Estimates, from a fitted model

Columns: ML-estimated Debye temperature [K]; ML-estimated fusion temperature [K]; ML-estimated compression modulus [GPa]; ML-estimated atomic volume [Å³]
CaGe2Pd1.6Pt0.4: 246 1383 100 18.43
LaAl4Ge2Rh: 372 1531 100 19.03
SrCu2Ge0.8Sn0.2Se4: 236 1124 47 24.0
TbGePt2: 254 1816 150 18.20
I3LuO12: 284 772 49 14.34
Mg0.7Ca0.3Pd1.25Sb (F-43m, No. 216): 242 1322 90 20.1
As2GaPt2: 246 1188 150 17.17
NaH2P2MoCS8: 232 685 17 20.3
RhCGe: 396 1351 190 12.75
LaPdP (P6_3/mmc, No. 194): 280 1709 100 20.8
Ta2Cr1.9Si2.1: 438 2280 210 14.08
HoN2: 424 1984 170 11.72
TmNbO4 (thulium orthoniobate): 428 2084 180 12.03
Pt2ZnO6: 374 1358 200 10.83
Sr2Ti2Cr2OF2: 359 1658 80 16.13
Zr2Ni0.29Fe0.71: 247 1326 100 18.89
SrAl3: 357 1275 52 22.8
Mo5Si1.92B1.08: 528 2399 270 13.25
Cu5S3 (I4/mcm, No. 140): 283 1152 90 15.39
NaHf4Ni3O12: 483 2136 190 11.06
I4S: 101 387 10 39.7
SmSnAu: 252 1648 80 24.0
SrSn4Si12: 371 1053 73 22.7
YPt3B2: 337 1894 210 13.77